ML-r²SCAN gives Cs and Th on each other's sites in CsThAgAs2O8 (P21) (charge: 0) a formation energy of a pair of neighbouring anti-site defects of 2.98 eV.

ML-r²SCAN predicts that Cu and Sb on each other's sites in Cu12SbAs3 (R3c) (charge: 0) has a formation energy of a pair of neighbouring anti-site defects of 0.82 eV.

ML-r²SCAN predicts that a single Au ↔ Ge site swap in Au3Ge (Fm-3m, cubic) (charge: 0) has a formation energy of a pair of neighbouring anti-site defects of 0.27 eV.

ML-r²SCAN gives a single V ↔ Se site swap in V2SeS2 (I-42m, tetragonal) (charge: 0) a formation energy of a pair of neighbouring anti-site defects of 5.55 eV.

ML-r²SCAN predicts that a single Al ↔ P site swap in AlPO4 (Pna21, orthorhombic) (charge: 0) has a formation energy of a pair of neighbouring anti-site defects of 2.72 eV.

ML-r²SCAN gives a single Hf ↔ Na site swap in Na2HfGeO5 (Cmc21, orthorhombic) (charge: 0) a formation energy of a pair of neighbouring anti-site defects of 2.13 eV.

ML-r2SCAN+rVV10 predicts that a single Ce ↔ Nd site swap in Ce2Nd2H (P4/mmm, tetragonal) (charge: 0) has a formation energy of a pair of neighbouring anti-site defects of 0.00 eV.

ML-r²SCAN gives a single Mg ↔ Ca site swap in MgCa3S4 (P-43m, cubic) (charge: 0) a formation energy of a pair of neighbouring anti-site defects of -0.05 eV.

ML-r²SCAN predicts that a single As ↔ Al site swap in AsAl3 (I4/mmm, tetragonal) (charge: 0) has a formation energy of a pair of neighbouring anti-site defects of 1.56 eV.

ML-r²SCAN gives a single Sb ↔ W site swap in SbW3 (Fm-3m, cubic) (charge: 0) a formation energy of a pair of neighbouring anti-site defects of 2.32 eV.

ML-r²SCAN predicts that a single Si ↔ Nb site swap in Nb3Si (P42/n, tetragonal) (charge: 0) has a formation energy of a pair of neighbouring anti-site defects of 3.22 eV.

ML-r²SCAN predicts that a single Ge ↔ Co site swap in Ir2GeCo (Pmn21, orthorhombic) (charge: 0) has a formation energy of a pair of neighbouring anti-site defects of 0.69 eV.